Estimates for ideal, clean interfaces

* hexagonal magnesium diboride (10-11) on a tetragonal CuAu(001) substrate: surrogate r2SCAN+rVV10 separation work 3.13 J/m²
* hexagonal rhenium(0001) on a bct indium(101) substrate: surrogate r2SCAN+rVV10 separation work 2.88 J/m²
* rhenium(0001) on a B-terminated molybdenum diboride (0001) (rhombohedral molybdenum diboride type) substrate: surrogate r2SCAN+rVV10 (remark: this method has passed no lab check, and failed one on pairs that react) ideal work of separation (W_sep) 4.55 J/m²
* B2 HoHg(110) on a CsCl-type TiTc(100) substrate: surrogate r2SCAN+rVV10 separation work 3.44 J/m²
* orthorhombic copper diselenide (010) on a tetragonal Nb5Ge3(110) substrate: surrogate r2SCAN+rVV10 separation work 3.35 J/m²
* cubic beryllium sulfide (111)A on a rhombohedral thallium(I) oxide (0001) substrate: surrogate r2SCAN+rVV10 separation work 0.47 J/m²
* face-centered cubic palladium(111) on a cubic lanthanum monoselenide (100) substrate: surrogate r2SCAN+rVV10 separation work 3.01 J/m²
* tetragonal Ti5Te4(110) on a body-centered cubic radium(110) substrate: surrogate r2SCAN+rVV10 separation work 0.79 J/m²
* Pt(001) on TiB(210) (FeB structure): surrogate r2SCAN+rVV10 (remark: this method has passed no lab check, and failed one on pairs that react) ideal work of separation (W_sep) 5.36 J/m²
* Cmcm NiB(010) on Pm-3m KTaO3(100): surrogate r2SCAN+rVV10 (remark: this method failed a lab check: work of separation) separation work 0.4 J/m²
* I4/mcm Ta2B(001) on P4/mmm NbIr(100): surrogate r2SCAN+rVV10 separation work 5.78 J/m²
* face-centered cubic aluminum(110) on a tetragonal magnesium silicon arsenide (101) substrate: surrogate r2SCAN+rVV10 (remark: this method failed a lab check: work of separation) separation work 1.12 J/m²
* P-3m1 PtSe2(0001) on P4/mbm Ta3B2(110): surrogate r2SCAN+rVV10 separation work 2.3 J/m²
* orthorhombic zirconium monosilicide (010) on a cation-ordered rock-salt lithium orthoniobate (100) substrate: surrogate r2SCAN+rVV10 (remark: this method failed a lab check: work of separation) separation work 0.58 J/m²
* tetragonal molybdenum dioxide (101) on a cubic zinc selenide (110) substrate: surrogate r2SCAN+rVV10 (remark: this method failed a lab check: work of separation) separation work 0.76 J/m²
* rhodium(111) on a nickel germanide (210) (MnP type) substrate: surrogate r2SCAN+rVV10 (remark: this method has passed no lab check, and failed one on pairs that react) ideal work of separation (W_sep) 3.54 J/m²